Estimated by a model fitted to DFT

At the ML-estimated r2SCAN+rVV10 level, a film of TiB (001) on Pt (110) shows a work of separation of 5.51 J/m2. According to ML-estimated r2SCAN+rVV10, the molybdenum disilicide-type MoSi$_2$ (001)/La (001) interface (remark: this method has passed no lab check, and failed one on pairs that react) has a work of separation of 3.22 J/m2. According to ML-estimated r2SCAN+rVV10, P42/mnm CoGa3(001) on Pm-3m CsAu(100) (remark: this method failed a lab check: work of separation) has a work of separation of 1.44 J/m2. At the ML-estimated r2SCAN+rVV10 level, a film of Nb$_2$C (100) on Na$_3$As (10$\bar{1}$0) (remark: this method failed a lab check: work of separation) shows a work of separation of 1.3 J/m2. According to ML-estimated r2SCAN+rVV10, a film of Pt (111) on PtS (001) (remark: this method failed a lab check: work of separation) has a work of separation of 1.8 J/m2. According to ML-estimated r2SCAN+rVV10, a film of Fe$_4$N (110) on Ru$_2$Si (010) has a work of separation of 4.56 J/m2. At the ML-estimated r2SCAN+rVV10 level, a film of Zr$_3$Si (100) on TaN (10$\bar{1}$1) (P$\bar{6}$2m) shows a work of separation of 4.06 J/m2. At the ML-estimated r2SCAN+rVV10 level, a film of Sr (10$\bar{1}$1) on AlB$_2$ (0001) shows a work of separation of 2.47 J/m2. According to ML-estimated r2SCAN+rVV10, a film of BaTe$_2$ (112) on SrF$_2$ (110) has a work of separation of 0.58 J/m2. According to ML-estimated r2SCAN+rVV10, a film of Pt$_3$Ge$_2$ (100) on AuZn (111) has a work of separation of 2.8 J/m2. According to ML-estimated r2SCAN+rVV10, a film of Nb (111) on Zn$_3$Mo$_2$O$_9$ (001) (remark: this method failed a lab check: work of separation) has a work of separation of 2.68 J/m2. According to ML-estimated r2SCAN+rVV10, the Si-terminated W5Si3-type W$_5$Si$_3$ (110)/CuZn (110) interface (remark: this method has passed no lab check, and failed one on pairs that react) has a work of separation of 2.53 J/m2. According to ML-estimated r2SCAN+rVV10, a film of monoclinic MoO$_2$ (010) on Ba$_5$Ta$_4$O$_{15}$ (0001) (remark: this method failed a lab check: work of separation) has a work of separation of 0.54 J/m2. According to ML-estimated r2SCAN+rVV10, Ni(001) on SrMoO4(001) (scheelite structure) (remark: this method failed a lab check: a work of adhesion's change between two substrates) has a work of separation of 1.15 J/m2. According to ML-estimated r2SCAN+rVV10, a film of Nb$_3$Pt (110) on Ti$_3$Se$_4$ (10$\bar{1}$0) has a work of separation of 2.53 J/m2. At the ML-estimated r2SCAN+rVV10 level, Pm-3m LaMg(100) on Im-3m Ta(111) shows a work of separation of 2.86 J/m2. According to ML-estimated r2SCAN+rVV10, I4/mmm Pt2Si(100) on P-3m1 Ti2O(0001) has a work of separation of 4.79 J/m2. According to ML-estimated r2SCAN+rVV10, a film of ZrSi (010) on zinc-blende BN (100) (remark: this method failed a lab check: work of separation) has a work of separation of 2.64 J/m2. According to ML-estimated r2SCAN+rVV10, a film of Au (111) on Fe (100) has a work of separation of 3.06 J/m2. At the ML-estimated r2SCAN+rVV10 level, a film of Ir (111) on LiTl (111) shows a work of separation of 2.73 J/m2. At the ML-estimated r2SCAN+rVV10 level, a film of Au (111) on FePd (001) shows a work of separation of 3.58 J/m2. According to ML-estimated r2SCAN+rVV10, a film of TaRu (101) on cubic TaN (100) has a work of separation of 4.07 J/m2. At the ML-estimated r2SCAN+rVV10 level, a film of LiCl (100) on NiO (100) shows a work of separation of 0.5 J/m2. According to ML-estimated r2SCAN+rVV10, a film of OsAs$_2$ (010) on B$_6$As (01$\bar{1}$2) has a work of separation of 3.8 J/m2. According to ML-estimated r2SCAN+rVV10, a film of MgB$_2$ (10$\bar{1}$1) on Zr$_2$InN (10$\bar{1}$0) has a work of separation of 1.66 J/m2. At the ML-estimated r2SCAN+rVV10 level, a film of BiTaO$_4$ (110) on ZnV$_2$O$_6$ (001) shows a work of separation of 1.32 J/m2. At the ML-estimated r2SCAN+rVV10 level, Imma Zn2SnO4(001) [spinel (100)] on I4/mmm Sr2ZnN2(001) shows a work of separation of 1.78 J/m2. According to ML-estimated r2SCAN+rVV10, the Hf-terminated orthorhombic perovskite-type SrHfO$_3$ (101)/Sc (0001) interface (remark: this method failed a lab check: a work of adhesion's change between two substrates) has a work of separation of 1.95 J/m2. According to ML-estimated r2SCAN+rVV10, a film of ZrMo$_2$O$_8$ (20$\bar{1}$) on Rb$_2$Se$_3$ (110) has a work of separation of 0.7 J/m2. According to ML-estimated r2SCAN+rVV10, a film of PdSi (101) on ScSb (100) has a work of separation of 1.63 J/m2. At the ML-estimated r2SCAN+rVV10 level, a film of AlP (100) on Cu$_3$VS$_4$ (100) shows a work of separation of 1.24 J/m2. According to ML-estimated r2SCAN+rVV10, a film of HfSiO$_4$ (110) on KBr (100) has a work of separation of 0.37 J/m2.